OSb2Sn4 [I4/mmm] by ML-r²SCAN+rVV10 → compression modulus 55 GPa
Ba(110) on N-ended TaN(11−21) (ε-TaN structure) by ML-r²SCAN+rVV10 (remark: this method failed a lab check) → interfacial work of separation 1.95 J m-2
Ba5Mg12Ti8Ir10 [P42/mnm] by ML-r2SCAN → Drude plasma energy ħΩ_p 1.95 eV
Ta2O5-GeO2-Al2O3-ZnO glass (molar ratio 36.4:47.1:6.4:10) by ML-r²SCAN+rVV10 (remark: a learned potential made the glass) → formation energy relative to the pure elements -2.56 eV/atom
Al3NaO12Sc2Ti2 [Cm] by ML-r2SCAN (remark: without LO-TO splitting) → highest-frequency Γ mode without LO–TO splitting 840 cm⁻¹
β-Al1.5Ga0.5O3/β-Al0.75In0.5Ga0.75O3 interface on a (001) β-Al1.25Ga0.75O3 substrate by an ML model of a dielectric-dependent hybrid+SOC (remark: this method failed a lab check) → ΔEv (β-Al1.5Ga0.5O3 relative to β-Al0.75In0.5Ga0.75O3) -0.53 eV
Rb2LaCeS4 [P2/m] by ML-r²SCAN+rVV10 → predicted band gap 0.82 eV
SSbTa4 [P4mm] by ML-r2SCAN → ΔHf -0.39 eV/atom
non-crystalline Al43Fe22Ta18Ni17 by ML-r2SCAN (remark: a learned potential made the glass) → mass density 7.91 g/cm^3
Ge [P63/mmc], zirconium at a substitutional site (Zr_Ge) by ML-r²SCAN with HSE06 band edges (remark: further charges may be stable) → charge-state transition level (0/-) referenced to the VBM 0.43 eV
amorphous Ta0.6Ba0.4O1.9 on top of 4H-SiC by ML-r²SCAN with hybrid band edges (remark: a learned potential made the glass; this method failed a lab check) → ΔEc (Ta0.6Ba0.4O1.9 relative to 4H-SiC) 0.43 eV
CrNaH7 [C2221] by ML-r²SCAN+U+rVV10 → ΔHf -0.07 eV/atom
BaCa2CuMg3Rb3 [Fm-3] by ML-r2SCAN → predicted band gap 0.00 eV
(110) BaCa2F2O6Pb2 surface [Cmcm], from the bulk band edges by ML-r2SCAN → valence band maximum below the vacuum level 5.67 eV
GeO2-Y2O3 glass (molar ratio 81:19) by ML-r2SCAN (remark: a learned potential made the glass) → ε(0) 11.0
AlCuFe2Ta4 [P4/mmm] by ML-r2SCAN → predicted band gap 0.00 eV
Al2MgP4Sr2 [C2/m], aluminum on the magnesium site (Al_Mg) by ML-r²SCAN with HSE06 band edges (remark: further charges may be stable) → charge-state transition level (+/0) referenced to the VBM 1.20 eV
Ti [P6/mmm], Si in dilute solid solution by ML-r2SCAN → solution enthalpy referenced to the pure solute element -1.32 eV
Rh [Im-3m], Cu in dilute solid solution by ML-r2SCAN → solution enthalpy referenced to the pure solute element 0.27 eV
GaAs/GaAs0.3125P0.6875 on GaAs0.1875P0.8125(001) by ML-HSE06+SOC (remark: this method failed a lab check) → ΔEv (GaAs relative to GaAs0.3125P0.6875) 0.46 eV
Cd0.4375Mg0.5625S0.9375Se0.0625/In0.6875Al0.3125As interface on a (110) InP substrate by ML-HSE06+SOC (remark: this method failed a lab check) → ΔEc (In0.6875Al0.3125As relative to Cd0.4375Mg0.5625S0.9375Se0.0625) -0.18 eV
La5Mg2N6 [P63/mmc] by ML-r2SCAN → compression modulus 111 GPa
Cl6KRb2Y [R-3c] by ML-r²SCAN+rVV10 → ΔHf -2.49 eV/atom
ILaO [P4/nmm] by ML-HSE06 → predicted band gap 4.55 eV